compound & method & remark & gravimetric density [g/cm³] \\
\hline
glassy Ga$_{0.27}$W$_{0.12}$As$_{0.34}$Sb$_{0.27}$ & ML-r2SCAN+rVV10 & a learned potential made the glass & 6.58 \\